Estimates, from a fitted model

# ML-estimated bulk modulus [gigapascals]; ML-estimated Young's modulus [GPa]; ML-estimated thermal conductivity k [W/(m K)]; ML-estimated atomic volume [Å³]
SiSb2 (P6_3/mmc, #194) = 49.2 69 17.0 25
GaCO3 (R-3c, #167) = 126 169 5.6 9.5
Na2HfF6 (P2_1/c, #14) = 43.3 62 2.53 13.3
ZrMnN = 177 293 16.3 12.5
IrGe3 = 129 140 9.0 17.1
Ba2As2P3Se2 = 35.7 51 1.33 27
GaSnAgS4 = 36.4 47.9 0.90 23
Ba2Dy2ZnW2O12 = 120 151 1.52 13.3